Formula & Theory & Remark & VBO (first layer − the second layer) [eV] \\
\hline
KTaO$_3$–BaSnO$_3$ heterointerface, strained to Ba$_{0.5}$Sr$_{0.5}$Hf$_{0.25}$Sn$_{0.75}$O$_3$ (001) & an ML model of a dielectric-dependent hybrid with spin–orbit coupling & this method failed a lab check & 0.42 \\
β-AlGa$_{0.5}$In$_{0.5}$O$_3$–β-Al$_{1.25}$In$_{0.5}$Ga$_{0.25}$O$_3$ heterointerface, strained to β-In$_{0.25}$Ga$_{1.75}$O$_3$ ($\bar{2}$01) & an ML model of a dielectric-dependent hybrid with spin–orbit coupling & this method failed a lab check & 0.13 \\
AgTaO3/KTaO3 on GdScO3(001) & an ML model of a dielectric-dependent hybrid with spin–orbit coupling & this method failed a lab check & 0.69 \\
PbTiO$_3$–KNbO$_3$ heterointerface, strained to NdGaO$_3$ (001) & an ML model of a dielectric-dependent hybrid with spin–orbit coupling & this method failed a lab check & 1.24 \\